Machine-learning estimates, not calculations

* wurtzite AlN, La at an Al site paired with Sc on the Al site: ML-HSE06 (remark: shallow levels aren't counted) location of ε(+1/0) above the valence band edge 0.58 eV
* zinc-blende ZnS, Zn-site Hf with an adjacent Zn vacancy [0]: ML-r2SCAN kinetic barrier to long-range diffusion 1.65 eV
* SiC, H(Si) diffusing via V(Si) [-2], 4H: ML-predicted r2SCAN long-range migration barrier 4.44 eV
* tetragonal ZrO2, He interstitial with charge 0: estimated r2SCAN diffusion barrier 1.32 eV
* cubic AlAs, defect pair of Li at an interstitial site and vanadium at an interstitial site: ML-predicted HSE06 (remark: shallow levels aren't counted) (+/0) charge transition level above the VBM 1.94 eV
* diamond (C), nearest-neighbour pair of Pt occupying one C site and S occupying one C site: ML-predicted HSE06 (remark: shallow levels aren't counted) 0/-1 level, VBM-referenced 4.16 eV
* bixbyite In2O3, +1 state of Ni(i): surrogate r2SCAN migration barrier 0.67 eV
* Al2O3 (space group C2/m), substitutional Na on the Al sublattice diffusing with a Al vacancy with charge -5, θ-phase: surrogate HSE06 migration barrier 2.73 eV
* o-HfO2 (space group Pca21), Be on Hf's site next to Sn on Hf's site: ML-estimated HSE06 binding energy of the 0 complex 0.5 eV
* low quartz (SiO2), Se on O's site next to Sn on Si's site: estimated HSE06 binding energy (positive if they attract) (Se_O(0) + Sn_Si(-1) → Se_O–Sn_Si(-1)) 0.78 eV
* wurtzite GaN, Li on Ga's site next to Sr on Ga's site: estimated HSE06 binding energy, neutral complex from neutral partners 1.83 eV
* rutile GeO2, single F atom replacing O paired with a single Zn atom replacing Ge at nearest-neighbour distance: estimated HSE06 charge-neutral pair binding energy 4.01 eV
* 2H-WSe2 (space group P63/mmc), Lu_W substitutional defect and the Cu_i defect on neighbouring sites: ML-predicted HSE06 defect-pair binding energy for Lu_W(-2) + Cu_i(+1) → Lu_W–Cu_i(-1) 0.96 eV
* silicon, N_Si substitutional defect in the first coordination shell of one Co atom in an interstitial position: ML-estimated HSE06 complex binding energy, N_Si(-1) + Co_i(+1) → N_Si–Co_i(0) 1.57 eV
* Hf0.5Zr0.5O2 in hafnia's polar orthorhombic form, with Hf and Zr in alternate (001) planes, Mn on Hf's site next to N on O's site: ML-HSE06 (remark: shallow levels aren't counted) 0/-1 level relative to the VBM 2.39 eV
* h-BN (space group P63/mmc), complex of one Na atom in place of a host B atom and a single B atom replacing N at nearest-neighbour separation: estimated HSE06 reaction energy gain for B_N(+1) + Na_B(0) + 2 h⁺ → B_N–Na_B(+3) 6.46 eV
* SnO2, interstitial Pt atoms with charge 0, rutile: ML-estimated r2SCAN hopping barrier for long-range diffusion 0.79 eV
* cubic Sc2O3, nearest-neighbour pair of one H atom in an interstitial position and As on the Sc sublattice: ML-estimated HSE06 (remark: shallow levels aren't counted) transition level above valence band (+1/-1) 3.63 eV
* tetragonal SrTiO3, nearest-neighbor pair of sodium in place of one strontium atom and hafnium on the strontium site: ML-HSE06 charge-conserving binding energy for Hf_Sr(+1) + Na_Sr(-1) → Hf_Sr–Na_Sr(0) -0.05 eV
* GaAs (space group F-43m), interstitial fluorine diffusion, zinc-blende, charge +1: ML-predicted r2SCAN diffusion barrier 1.28 eV
* β-Si3N4 (space group P63/m), complex of Si on the N site and Y in place of one Si atom: estimated HSE06 (remark: shallow levels aren't counted) +3/+2 thermodynamic level below the CBM 4.54 eV